Surrogate-model predictions

{"formula": "rhenium(0001) covered by cesium(100)", "xc": "ML-estimated r2SCAN+rVV10", "work of separation [J/m²]": 0.9}
{"formula": "tetragonal barium titanate (210) covered by RbLuSe2(10-14)", "xc": "ML-estimated r2SCAN+rVV10", "work of separation [J/m²]": 1.4}
{"formula": "SrCuAs(10-10) covered by lithium(110)", "xc": "ML-estimated r2SCAN+rVV10", "remark": "this method failed a lab check: work of separation", "work of separation [J/m²]": 1.1}
{"formula": "ruthenium dioxide (100) covered by fcc cobalt(111)", "xc": "ML-estimated r2SCAN+rVV10", "work of separation [J/m²]": 3.1}